These calculated values have been blurred a little, so none is exact.

Our approximate HSE06 estimate of the metastable (+4/+3) charge transition level below the CBM for chlorine incorporated on the oxygen sublattice paired with interstitial oxygen in alpha-aluminum(III) oxide (R-3c, #167) is about 7.60 eV.
Checked the approximate r²SCAN (0/-1) charge transition level above the VBM for lithium incorporated on the gallium sublattice paired with silicon incorporated on the gallium sublattice in beta-gallium sesquioxide (C2/m, #12) and got about 0.4 eV.
Here the unrelaxed Wad for the Hf3Co–SiO2 interface (remark: a learned potential made the glass) is given by approximate r²SCAN as 2.72 J/m².
Going by approximate r²SCAN, the metastable (-2/-3) charge transition level above the VBM for aluminum incorporated on the magnesium sublattice paired with boron incorporated on the magnesium sublattice in magnesium monoxide (remark: Al_Mg–B_Mg(-3) can rearrange into a lower defect; Al_Mg–B_Mg(-3) has rearranged away from the named sites; the host may rearrange around Al_Mg–B_Mg(-3); some electrons of Al_Mg–B_Mg(-3) may be the host's own; Al_Mg–B_Mg can rearrange into a lower defect) should be 6.04 eV.
For a system consisting of MgCl2 on Bi2Te2S (remark: this method failed a lab check: barrier for holes), the approximate r2SCAN+rVV10 with HSE06 band edges barrier height for holes going from Bi2Te2S to MgCl2 is 3.44 eV.
For a system consisting of Mo5Si3 on Si (111), with Ag segregated at the interface (remark: this method failed its lab check), the approximate r2SCAN with HSE06 band edges n-type barrier height is about 0.07 eV.
We consider substitutional germanium paired with substitutional oxygen in diamond (carbon), for which the approximate HSE06 E_bind for neutral defects (energy released on pairing) is about 2.12 eV.
Evaluating the E_bind for Fermi level in the middle of the gap (energy released on pairing) for sulfur incorporated on the oxygen sublattice paired with sodium in an interstitial position in alpha-quartz silicon(IV) oxide with approximate HSE06 gives about -2.91 eV.
